Neural-network predictions for materials that may not exist (not simulated directly):

ordered Y3Zr0.5Ti3.5 (R-3, No. 148) was studied in ML-DFT-r2SCAN, where its enthalpy of formation equals 0.2 eV atom⁻¹.

Within ML-r2SCAN+rVV10 with HSE06 band edges, I41/a SrZnF4(001) on P42/nmc HfO2(001) is found to have a barrier height for holes going from SrZnF4 to HfO2 of -1.8 eV.

Within ML-DFT-r2SCAN, Na4SnO(100) surface (F-43m, No. 216) is found to have an electron work function of 2.4 eV.

The (30-32) surface of U6AlTe2 (P-62m) was studied in ML-DFT-r2SCAN, where its surface energy γ equals 1.0 J/m².

a VTe2 contact to ML HfSe2 was studied in ML-r2SCAN+rVV10, where its Wad (unrelaxed) equals 0.3 J/m².

RbGdTe4 (Pna21) was studied in ML-r2SCAN+rVV10 (remark: without LO-TO splitting), where its ω_max(Γ) equals 175 cm⁻¹.

Within an ML model of a calculation of effective masses (r2SCAN on HSE06's structure, without spin-orbit coupling), BaRa2Ge2IrWO12 (P-1, No. 2) is found to have a direction-averaged hole mass of 8 m_e.

BaZnSb2O5 (C2/m) was studied in ML-DFT-r2SCAN (remark: without LO-TO splitting), where its ω_max(Γ) equals 739 cm⁻¹.

Within ML-HSE06 + SOC, ZnS0.8125Te0.1875/In0.3125Al0.6875As0.6875P0.3125 on GaAs(110) (remark: this method failed a lab check) is found to have a barrier height for electrons going from ZnS0.8125Te0.1875 to In0.3125Al0.6875As0.6875P0.3125 of 0.2 eV.

The interchange of one Ta atom and one Sr atom in Sr2Ta2O7 (Cmc2_1, No. 36) (charge: 0) was studied in ML-DFT-r2SCAN, where its E_f (close antisite pair) equals 3.8 eV.

Na(110) on top of wurtzite-structured BeO(11−20) was studied in ML-r2SCAN+rVV10 with HSE06 band edges, where its Ec − EF at the interface equals 3.5 eV.

Within ML-DFT-r2SCAN, the V(O)⁰ defect in TiPbO4 (I4_1md, No. 109) (at the O-rich extreme) is found to have a formation enthalpy of 1.7 eV.